Estimated by a model fitted to DFT

Within estimated HSE06, interstitial Li beside substitutional C on the Hf sublattice in HfO2 (Pca21) (remark: shallow levels aren't counted) is found to have a transition level for +1/-1 relative to the VBM of 4.09 eV.
Within ML-estimated HSE06, one Ti atom in place of a host C atom immediately neighbouring a single N atom replacing Si in 4H-SiC (remark: shallow levels aren't counted) is found to have an energy of the 0/-1 transition above the valence band top of 2.39 eV.